Estimates for ideal, clean interfaces

film of Re (0001) on YbPd (111)
functional: ML-r²SCAN+rVV10
work of separation: 3.2 J m⁻²